Estimates for ideal, clean interfaces

According to ML-estimated r²SCAN+rVV10, I4/m Ta4N5(100) on Pm-3m ThRh3(100) has a separation work of 4.1 J m⁻². According to ML-estimated r²SCAN+rVV10, Rh(001) on a ScN(001) (rock salt structure) substrate (remark: this method failed its lab check) has an ideal work of separation (W_sep) of 2.6 J m⁻². At the ML-estimated r²SCAN+rVV10 level, SrSn2As2(0001) grown on Bi2Se3(0001) (remark: this method failed a lab check: work of separation) shows a separation work of 0.4 J m⁻². According to ML-estimated r²SCAN+rVV10, YB6(111) grown on CaNb2O4(010) (remark: this method failed a lab check: work of separation) has a separation work of 1 J m⁻². At the ML-estimated r²SCAN+rVV10 level, P63/mmc AuSn(0001) on R-3m AgScO2(01-12) (remark: this method failed a lab check: work of separation) shows a separation work of 0.7 J m⁻². At the ML-estimated r²SCAN+rVV10 level, ScPd3(110) grown on Ca3SiO(100) (remark: this method failed a lab check: work of separation) shows a separation work of 2.3 J m⁻². According to ML-estimated r²SCAN+rVV10, Nb(110) grown on CdCN2(01-12) (remark: this method failed a lab check: work of separation) has a separation work of 2.8 J m⁻². At the ML-estimated r²SCAN+rVV10 level, FePt(101) grown on Bi2TeO6(010) (remark: this method failed a lab check: work of separation) shows a separation work of 1.4 J m⁻². At the ML-estimated r²SCAN+rVV10 level, V3Sn(110) grown on W5Si3(110) shows a separation work of 5.6 J m⁻². At the ML-estimated r²SCAN+rVV10 level, P63/mcm Ta5N6(0001) on Pm-3m LaPd3(111) shows a separation work of 2.6 J m⁻². According to ML-estimated r²SCAN+rVV10, R-3c LaCuO3(01-12) on I41/a CaWO4(001) (remark: this method failed a lab check: work of separation) has a separation work of 1.1 J m⁻². According to ML-estimated r²SCAN+rVV10, PtGe2(101) grown on NbO(100) has a separation work of 2.9 J m⁻². According to ML-estimated r²SCAN+rVV10, TiSi2(001) (Cmcm) grown on BaMoO3(110) has a separation work of 1.6 J m⁻². At the ML-estimated r²SCAN+rVV10 level, Cs(110) grown on Mg(0001) shows a separation work of 0.5 J m⁻². According to ML-estimated r²SCAN+rVV10, NdHg(111) grown on Ti2InN(0001) has a separation work of 2.9 J m⁻². According to ML-estimated r²SCAN+rVV10, Pb(111) on a Pd-ended PdCoO2(0001) (delafossite structure) substrate (remark: this method has passed no lab check, and failed one on pairs that react) has an ideal work of separation (W_sep) of 3.3 J m⁻². According to ML-estimated r²SCAN+rVV10, CaPdF6(01-12) grown on YPO4(110) has a separation work of 0.6 J m⁻². At the ML-estimated r²SCAN+rVV10 level, AlAs(100) grown on SrTiO3(100) shows a separation work of 1.9 J m⁻². At the ML-estimated r²SCAN+rVV10 level, R-3m Ba3P2O8(0001) on P-3m1 SrMg2Bi2(0001) shows a separation work of 0.6 J m⁻². According to ML-estimated r²SCAN+rVV10, HfB2(10-11) grown on Si2CN4(100) (remark: this method failed a lab check: work of separation) has a separation work of 2.1 J m⁻². According to ML-estimated r²SCAN+rVV10, Li(110) on a Ta-ended TaN(0001) (tungsten carbide structure) substrate (remark: this method has passed no lab check, and failed one on pairs that react) has an ideal work of separation (W_sep) of 2.7 J m⁻². At the ML-estimated r²SCAN+rVV10 level, ScSb(100) grown on TlF(100) (remark: this method failed a lab check: work of separation) shows a separation work of 0.4 J m⁻². According to ML-estimated r²SCAN+rVV10, Cs(100) grown on MgPd(110) has a separation work of 0.7 J m⁻². At the ML-estimated r²SCAN+rVV10 level, TaNi2(001) grown on Cs2PbCl6(100) (remark: this method failed a lab check: work of separation) shows a separation work of 0.6 J m⁻².